A fitted model's guesses for materials that may not exist:

With an ML model of a dielectric-dependent hybrid + spin-orbit coupling, we obtain for KTa0.25Sb0.75O3/YLuO3 on KTaO3(001) (remark: this method failed a lab check) a hole barrier from the first layer into the second of -0.99 eV. Calculations on amorphous gallium-germanium-sulfur (6 at.% Ga, 7 at.% Ge and 87 at.% S) with ML-r2SCAN with HSE06's shift (remark: a learned potential made the glass; this method failed a lab check) yield an estimated Tauc gap of 2.25 eV.